Machine-learning estimates, not calculations

rutile GeO2 (space group P42/mnm), Cl atom occupying an O site paired with a Co interstitial | ML-estimated HSE06 (remark: shallow levels aren't counted) | thermodynamic +2/0 level above the valence band: 3.68 eV
MoS2 (space group P63/mmc), diffusing Sb interstitials in the +3 charge state, bulk 2H | surrogate r2SCAN | kinetic barrier to long-range diffusion: 1.52 eV